1. melt-quenched amorphous Se<sub>0.56</sub>Al<sub>0.19</sub>Ge<sub>0.16</sub>Ga<sub>0.09</sub>: an ML model of a learned potential density 4.21 g/cm³
2. melt-quenched amorphous Te<sub>0.42</sub>Ge<sub>0.24</sub>Si<sub>0.17</sub>Se<sub>0.17</sub>: an ML model of a learned potential density 4.49 g/cm³
3. melt-quenched amorphous La<sub>0.61</sub>Si<sub>0.39</sub>O<sub>1.7</sub>: an ML model of a learned potential density 5.03 g/cm³
4. amorphous Si58Y31Ta11 oxide: an ML model of a learned potential density 3.80 g/cm³
5. melt-quenched amorphous Si<sub>0.5</sub>Mg<sub>0.34</sub>Ti<sub>0.16</sub>O<sub>1.66</sub>: an ML model of a learned potential density 2.70 g/cm³
6. melt-quenched amorphous Si<sub>0.42</sub>Sr<sub>0.34</sub>Al<sub>0.19</sub>Ta<sub>0.05</sub>O<sub>1.59</sub>: an ML model of a learned potential density 3.54 g/cm³
7. melt-quenched amorphous silicon lanthanum oxynitride (Si<sub>0.78</sub>La<sub>0.22</sub>O<sub>1.238</sub>N<sub>0.435</sub>): an ML model of a learned potential density 3.53 g/cm³
8. amorphous Si49Te42Se9: an ML model of a learned potential density 3.90 g/cm³